trigonal Ca9 Ir1 Se2 Te4 (space group P-3m1) by ML-r2SCAN+rVV10 -> intensity reflection coefficient at 550 nm 22.9 %
Rb2RuF6 (space group C2/m) by ML-HSE06 -> electronic polarizability 10.5 Å³ per formula unit
orthorhombic Bi1 Cu1 Ni1 Se3 (space group P2_12_12_1) by ML-r2SCAN -> density-of-states mass of conduction electrons 1.13 m_e
tetragonal Al1 Mg1 Y1 Zn1 (space group I4/mmm) by ML-r2SCAN -> intensity reflection coefficient at 633 nm 53.5 %
rhombohedral Al1 Ga2 O6 Tl1 (space group R-3) by ML-r2SCAN -> m* of holes parallel to the (001) plane 2.88 m_e
orthorhombic Ba3 Cd2 Sn3 (space group Cmcm) by ML-r2SCAN -> single-crystal elastic constant C33 65 GPa
orthorhombic Au1 Be2 C5 Sc6 Y1 (space group Pca2_1) by ML-r2SCAN -> single-crystal elastic constant C33 225 GPa
orthorhombic Al1 Be1 F16 Hf2 Rb3 (space group Ibam) by ML-r2SCAN -> F_vib(1000 K) -297 meV/atom
tetragonal B1 Li1 S4 Zn2 (space group I-42m), (110) surface, from the bulk band edges by ML-r2SCAN+rVV10 -> conduction band minimum below the vacuum level 2.99 eV
cubic K2Zn2(SO4)3 by ML-r2SCAN + SOC -> conduction band spin-splitting energy 0.0 meV
triclinic Ag1 Bi3 O10 P2 (space group P1) by ML-r2SCAN -> n 2.07
hexagonal Ca1 K1 O9 P3 (space group P-6c2) by ML-r2SCAN+U -> minimum phonon thermal conductivity 1.12 W m⁻¹ K⁻¹
SiC4H8Br4 (space group P63cm), at 300 K by ML-r2SCAN -> constant-volume volumetric heat capacity ρc_v 1.36 MJ/(m³ K)
PdRh2Te2 (space group Ibam) by ML-r2SCAN -> ħω of the lowest plasmon 18.8 eV
Fm-3m Co2MnGa(100) on I4/mmm Na2HgO2(001) by ML-r2SCAN+rVV10 -> shortest distance across the interface 1.88 Å
Mg6Cd2N (space group Fm-3m) by ML-r2SCAN -> absorptive part of the interband relative permittivity at 2 eV 18.4
tetragonal Al8 Ca1 Ho2 Ni2 Sn3 (space group P4/mmm) by ML-r2SCAN -> 400–700 nm absorption cross section per volume of a sphere in water in the small-particle limit 11.2 μm²/μm³
orthorhombic Al5 As3 Se3 (space group Pmm2) by ML-r2SCAN -> θD 326 K
trigonal Am2 Mg1 O6 (space group P-3m1) by ML-r2SCAN+U -> ε2 at 633 nm 2.7
hexagonal Ga2 Ni1 Sc2 (space group P6_3/mmc) by ML-r2SCAN -> density ρ 5.59 g/cc
RbAuUTe3 (space group Cmcm) by ML-r2SCAN+rVV10 shifted to the HSE06 gap -> optical anisotropy Δn in the long-wavelength limit 0.39
ScMnNi4In2 (space group P4/mmm) by ML-r2SCAN -> μ0M 0.469 T
Cu3As (space group Fm-3m) by ML-r2SCAN -> vF,rms 8.0 ×10⁵ m/s
tetragonal Ni4 Ru3 (space group I4/mmm) by ML-r2SCAN -> Q_LSP (−ε′/ε″) at 633 nm 0.66